# Approximate values from a learned model for materials that may not exist (not first-principles results)

interface of Na0.5K0.5TaO3 with SrHfO3, coherently strained to (001)-oriented PbHfO3; an ML model of a dielectric-dependent hybrid + spin-orbit coupling (remark: this method failed a lab check); electron barrier from K0.5Na0.5TaO3 into SrHfO3: 2.3 eV